ML-r2SCAN predicts that Sn$_{4}$Cu$_{2}$La$_{3}$ [C2/m] has a predicted VBM–CBM gap of 0.0 eV.

ML-r2SCAN gives ZrAlS2 [P4/nmm] an enthalpy of formation of -1.2 eV atom⁻¹.

ML-r2SCAN with HSE06 band edges gives a vanadium atom occupying a tungsten lattice site in WY$_{6}$O$_{12}$ [R$\bar{3}$] (in the growth limit that most favours this defect) (remark: further charges may be stable) an energy of defect formation with the Fermi level at the gap centre of 0.9 eV.

ML-r2SCAN predicts that non-crystalline yttrium aluminum scandium oxide (Al/(Y+Al+Sc) = 0.19, Sc/(Y+Al+Sc) = 0.11) (remark: a learned potential made the glass) has a static dielectric constant of 17.

ML-r2SCAN+rVV10 predicts that non-crystalline Hf-Ba-Si-O-N (cation ratio Hf:Ba:Si = 82:10:8, N/(N+O) = 0.11) (remark: a learned potential made the glass) has an energy of formation of -3.4 eV atom⁻¹.

ML-r2SCAN+rVV10 gives K2UCl5F [Cm] a predicted VBM–CBM gap of 1.2 eV.

ML-HSE06 predicts that RbAcTe2 [Fm-3m] has a predicted VBM–CBM gap of 2.4 eV.

ML-r2SCAN gives FeY$_{2}$LaO$_{6}$ [R3] a bulk elastic modulus of 143 GPa.